{"formula": "La2Ru3Sn5", "sg": "No. 72", "xc": "ML-r²SCAN", "estimated band gap [eV]": 0.00}
{"formula": "amorphous Sr49Si44Y7 oxynitride with 36% N", "xc": "ML-r²SCAN", "remark": "a learned potential made the glass", "estimated band gap including tail states [eV]": 2.68}
{"formula": "Tl4SnS4", "sg": "P21/c", "xc": "ML-r2SCAN+rVV10", "estimated band gap [eV]": 1.82}
{"formula": "MgCl2(0001)/AlGaN2(100) [wurtzite (11-20)] junction", "xc": "ML-r2SCAN+rVV10", "remark": "this method failed a lab check", "ideal work of separation (W_sep) [J m-2]": 0.27}
{"formula": "CuMoO4", "sg": "P-1", "xc": "ML-r2SCAN+U+rVV10", "rigidity modulus [GPa]": 46.1}
{"formula": "TiCr2 in contact with Ge(001)", "xc": "ML-r²SCAN", "γ_int [J m-2]": 0.39}
{"formula": "WO2(100)–Mo(110) interface", "xc": "ML-r2SCAN+rVV10", "remark": "this method failed a lab check", "separation work [J m-2]": 2.77}
{"formula": "TiIr4Al5", "sg": "P4/mmm", "xc": "ML-r²SCAN", "bulk modulus B0 [GPa]": 210}
{"formula": "CaCu2AlS4", "sg": "No. 121", "xc": "ML-HSE", "estimated band gap [eV]": 0.00}
{"formula": "bilayer CoCl2", "xc": "ML-r2SCAN+rVV10", "remark": "this method failed a lab check", "work of adhesion (Wad) [J m-2]": 0.207}
{"formula": "Cu3ScO6 (110) surface", "sg": "No. 14", "xc": "ML-r²SCAN", "valence band maximum below the vacuum level [eV]": 6.54}
{"formula": "LiAlPH", "sg": "P41", "case": "neutral H vacancy, H-rich", "xc": "ML-r²SCAN", "defect formation energy [eV]": 1.84}
{"formula": "amorphous Ge3Se57Sb40", "xc": "ML-r2SCAN+rVV10", "remark": "a learned potential made the glass", "formation energy [eV/atom]": -0.18}
{"formula": "SrMgSn", "sg": "No. 62", "case": "V_Sr^{×}, Sr-rich regime", "xc": "ML-r²SCAN", "defect formation energy [eV]": 2.34}
{"formula": "single-layer BiOCl/Ti3C2Cl2", "xc": "ML-r2SCAN+rVV10", "unrelaxed interfacial cleavage energy [J m-2]": 0.21}
{"formula": "ThAgSbO", "sg": "No. 129", "xc": "ML-r²SCAN", "estimated band gap [eV]": 0.07}